Within ML-r2SCAN+rVV10, MoTiO4F2 (No. 9) is found to have a conduction-band effective mass of 1.31 mₑ.
Within ML-r2SCAN meta-GGA, Sr5Ta2Nb2O15 (C2/m) is found to have a conduction-band effective mass of 0.83 mₑ.
Within ML-HSE06 with spin-orbit coupling where it matters, over all directions, HgGeN2 (I-42d) is found to have a conduction-band effective mass of 0.109 mₑ.
Within ML-r2SCAN+rVV10, BiCa2Rb2As (No. 156) is found to have a conduction-band effective mass of 0.209 mₑ.
Within ML-r2SCAN+U+rVV10, MoCu2RbBr8 (No. 14) is found to have a conduction-band effective mass of 6.9 mₑ.
Bi2SrYbRb2 (No. 115) was studied in ML-r2SCAN+rVV10, where its conduction-band effective mass equals 0.36 mₑ.
C5H7ClNO4PZn (No. 14) was studied in ML-r2SCAN+rVV10, where its conduction-band effective mass equals 9.9 mₑ.
W8SrBa7O24 (No. 1) was studied in ML-r2SCAN meta-GGA, where its conduction-band effective mass equals 1.78 mₑ.
Within ML-r2SCAN meta-GGA, Li3IrAgF6 (R-3m) is found to have a conduction-band effective mass of 0.98 mₑ.
Mo2HgNa2O8 (No. 2) was studied in ML-r2SCAN meta-GGA, where its conduction-band effective mass equals 2.77 mₑ.
Tl2Te5 (No. 12) was studied in ML-r2SCAN+rVV10, where its conduction-band effective mass equals 0.176 mₑ.
Mg2CaSr6O12 (No. 63) was studied in ML-r2SCAN meta-GGA, where its conduction-band effective mass equals 1.34 mₑ.
Within ML-r2SCAN+rVV10, BeB12H12 (No. 146) is found to have a conduction-band effective mass of 1.46 mₑ.
Cs2Ac6V2N3O3F15 (Pc) was studied in ML-r2SCAN meta-GGA, where its conduction-band effective mass equals 16.7 mₑ.
Within ML-r2SCAN meta-GGA, Al3LaZnO7 (No. 4) is found to have a conduction-band effective mass of 0.47 mₑ.
Re9Cs3Se8S4Cl6 (No. 59) was studied in ML-r2SCAN+rVV10, where its conduction-band effective mass equals 3.3 mₑ.
ScAg2YSe4 (No. 10) was studied in ML-r2SCAN+rVV10, where its conduction-band effective mass equals 0.95 mₑ.
Rb5ClBr4 (No. 71) was studied in ML-r2SCAN+rVV10, where its conduction-band effective mass equals 0.40 mₑ.
Pt3KCs2I3O18 (No. 149) was studied in ML-r2SCAN meta-GGA, where its conduction-band effective mass equals 2.9 mₑ.
Within ML-r2SCAN+U, U2LiRb3I4Cl7 (No. 8) is found to have a conduction-band effective mass of 13.1 mₑ.
Within ML-r2SCAN+rVV10, (NH4)2CdNi(SCN)6 (No. 14) is found to have a conduction-band effective mass of 8.4 mₑ.
PaSrTl2S4 (No. 10) was studied in ML-r2SCAN+rVV10, where its conduction-band effective mass equals 2.65 mₑ.
Within ML-r2SCAN+rVV10, MgSrRbBr5 (No. 15) is found to have a conduction-band effective mass of 0.38 mₑ.
Within ML-r2SCAN meta-GGA, Bi2CuGaF11 (No. 1) is found to have a conduction-band effective mass of 29 mₑ.
Zn(O2)F2 (C2/m) was studied in ML-r2SCAN+rVV10, where its conduction-band effective mass equals 10.5 mₑ.
Within ML-r2SCAN+rVV10, K2TcI4Br2 (C2/m) is found to have a conduction-band effective mass of 3.1 mₑ.
Within ML-r2SCAN+rVV10, AgGdTe2 (No. 113) is found to have a conduction-band effective mass of 0.72 mₑ.
Within ML-r2SCAN+U, Ba2SrGe4MoO13 (No. 2) is found to have a conduction-band effective mass of 7.2 mₑ.
TlSbO4 (P21/c) was studied in ML-r2SCAN meta-GGA, where its conduction-band effective mass equals 0.181 mₑ.
AlNi3LiO5 (No. 62) was studied in ML-r2SCAN+U, where its conduction-band effective mass equals 4.7 mₑ.
Cd11H18N2O2 (No. 2) was studied in ML-r2SCAN+rVV10, where its conduction-band effective mass equals 0.42 mₑ.
Gd2GeBr2 (No. 164) was studied in ML-r2SCAN+rVV10, where its conduction-band effective mass equals 0.35 mₑ.